{"compound": "PbO(001) with a Ni(111) overlayer", "method": "ML-r2SCAN+rVV10", "remark": "this method failed a lab check", "work of separation [J/m^2]": 1.0}
{"compound": "a-Si₀.₈₈La₀.₀₈Mg₀.₀₄O₁.₆₄₆N₀.₁₈₃", "method": "ML-HSE06", "remark": "a learned potential made the glass", "estimated band gap including tail states [eV]": 5.0}
{"compound": "LaMgZn₉Pd₇Pt₂", "space_group": "No. 141", "method": "ML-r2SCAN", "Drude plasma frequency [eV]": 4.1}
{"compound": "CsLiHfF₆", "space_group": "No. 163", "method": "ML-r2SCAN", "static dielectric constant": 6.5}
{"compound": "a-Ge₄₇Si₂₂S₃₁", "method": "ML-r2SCAN+rVV10", "remark": "a learned potential made the glass", "energy of formation [eV per atom]": -0.1}
{"compound": "RbCrWO₆", "space_group": "No. 149", "method": "ML-r2SCAN", "E_form [eV per atom]": -2.1}
{"compound": "NaSi", "space_group": "C2/c", "system": "P on Si's site", "method": "ML-r2SCAN with HSE06 band edges", "remark": "further charges may be stable", "transition level ε(+/0) measured from the VBM [eV]": 1.2}
{"compound": "CaSi(PO₄)₂", "space_group": "No. 147", "method": "ML-HSE06", "estimated bandgap [eV]": 7.8}
{"compound": "Ba₂MgIrO₆", "space_group": "No. 99", "system": "at 300 K", "method": "ML-r2SCAN", "lattice thermal conductivity κ_pure of isotopically pure material [W/mK]": 6}
{"compound": "Ag₂BiO₃(101) slab", "space_group": "No. 52", "method": "ML-r2SCAN", "γ_surf [J/m^2]": 0.5}
{"compound": "LiPd₂Mg(331) slab", "space_group": "No. 225", "method": "ML-r2SCAN", "γ_surf [J/m^2]": 1.4}
{"compound": "fcc Zn", "system": "dilute Se dopant", "method": "ML-r2SCAN", "ΔH_sol (elemental solute reference) [eV]": 0.7}
{"compound": "a-La₀.₄₈Si₀.₂₇Ta₀.₁₈Sr₀.₀₇O₁.₀₆₃N₀.₄₇₈", "method": "ML-r2SCAN", "remark": "a learned potential made the glass", "ΔE_f [eV per atom]": -2.7}
{"compound": "Ca₅GeP₂", "space_group": "No. 64", "method": "ML-HSE06", "E_form [eV per atom]": -1.0}
{"compound": "RuAl₂(001) [Fddd]/VIr₃(111) [Pm3̄m] junction", "method": "ML-r2SCAN+rVV10", "remark": "this method failed a lab check", "work of separation [J/m^2]": 4.8}
{"compound": "Pr(0001) [P6₃/mmc] deposited on InSb(110) [F4̄3m]", "method": "ML-r2SCAN+rVV10 with HSE06 band edges", "remark": "this method failed a lab check; 4f levels left out", "Schottky barrier to the conduction band [eV]": -0.2}
{"compound": "Li₂Pd(OH)₆·2H₂O", "space_group": "No. 14", "method": "ML-r2SCAN+rVV10", "bulk modulus B [GPa]": 47}
{"compound": "Zr2WO4(PO4)2", "space_group": "Pbcn", "method": "ML-r2SCAN", "effective mass of electrons [m_e]": 4}
{"compound": "NiPtO₃", "space_group": "No. 2", "method": "ML-r2SCAN+U", "bulk modulus B [GPa]": 195}
{"compound": "Pb₃MoO₆(101̄7) slab", "space_group": "No. 146", "method": "ML-r2SCAN", "γ_surf [J/m^2]": 0.2}
{"compound": "MgSiO₃", "space_group": "No. 148", "system": "missing O atom, in the growth that favours it most", "method": "ML-r2SCAN with HSE06 band edges", "remark": "further charges may be stable", "ΔH_f (E_F = E_VBM + E_g/2) [eV]": 2.3}
{"compound": "Pd in the Ru matrix (T = 600 K)", "method": "ML-r2SCAN", "free energy of solute segregation to grain boundaries [eV]": -0.4}
{"compound": "CaCu₃MnRu₃O₁₂", "space_group": "No. 148", "method": "ML-r2SCAN", "E_form [eV per atom]": -1.4}
{"compound": "Ni₂SnTe(101̄2) slab", "space_group": "No. 187", "method": "ML-r2SCAN+D4", "workfunction [eV]": 4.5}
{"compound": "K in the Ti matrix (T = 450 K)", "method": "ML-r2SCAN", "free energy of solute segregation to grain boundaries [eV]": -0.6}
{"compound": "two-layer VGeTe₃", "method": "ML-r2SCAN+rVV10", "remark": "this method failed a lab check", "work of separation [J/m^2]": 0.30}
{"compound": "Cu₂CdGeTe₂Se₂", "space_group": "No. 5", "system": "Br incorporated on the Se sublattice", "method": "ML-HSE06", "remark": "further charges may be stable", "transition level ε(0/-) measured from the VBM [eV]": 0.8}
{"compound": "a-Ba₃₃As₄₄Te₂₃", "method": "ML-r2SCAN+rVV10", "remark": "a learned potential made the glass", "energy of formation [eV per atom]": -0.9}
{"compound": "a-Sb₂Se₇₄S₂₄", "method": "ML-r2SCAN", "remark": "a learned potential made the glass", "zero-frequency dielectric constant": 7.4}
{"compound": "Ba2MnMoO6", "space_group": "R-3m", "method": "ML-r2SCAN+U", "bulk modulus B [GPa]": 113}
{"compound": "SrAl2C2", "space_group": "P3m1", "method": "ML-r2SCAN", "rigidity modulus [GPa]": 99}
{"compound": "Ge₂SeS", "space_group": "No. 26", "method": "ML-r2SCAN, averaged at 300 K, over all directions", "average hole effective mass [m_e]": 0.7}